- monoclinic PbAlF7 in P2_1/c: ML-r2SCAN+rVV10 conduction-band effective mass 0.77 m0
- Ca2RuPt3Si4 in P-4m2: ML-r2SCAN Drude plasma energy ħΩ_p 4.14 eV
- CaO2H2 (0001) [P-3m1] with a BaCO3 (001) [Pnma] overlayer: ML-r2SCAN+rVV10 with HSE06 band edges VBM of BaCO3 relative to CaO2H2 0.47 eV
- (100)-oriented monoclinic Na2GaAlAs4 surface in P2_1: ML-r2SCAN surface energy per unit area 0.41 J m⁻²